Within ML-r2SCAN meta-GGA, CuZnRhS4 (space group Imma) is found to have a ΔEf of -0.5 eV atom⁻¹.
Within ML-r2SCAN meta-GGA, La2Ge4Ga3O (space group P-4m2) is found to have an ωp of 4.6 eV.
Within ML-r2SCAN+rVV10 on a learned potential's paths, V_Hg migration in Bi2HgS4 (space group C2/m) (ion charge: 2, path: the easiest) is found to have a migration barrier of 1.0 eV.
Within ML-r2SCAN+rVV10, a GaAl31N32(100) slab (space group P-43m) is found to have an E_vac − E_VBM of 5.2 eV.
a Hf3Cu electrode on a-ZrO2 was studied in ML-r2SCAN meta-GGA (remark: a learned potential made the glass), where its unrelaxed W_sep equals 4.2 J m-2.
A Ti vacancy (V_Ti) in Hf15TiO32 (space group Im-3m) was studied in ML-DD-RSH-CAM (remark: further charges may be stable), where its ε(1+/0) − Ev equals 1.6 eV.
the β-Zr2N2S(0001)/cubic KHgF3(100) interface was studied in ML-r2SCAN+rVV10 with HSE06 band edges, where its Ev(Zr2N2S) - Ev(KHgF3) equals 1.8 eV.
Sr2CuGa3Al4 (space group P-4m2) was studied in ML-r2SCAN meta-GGA, where its predicted band gap Eg equals 0.0 eV.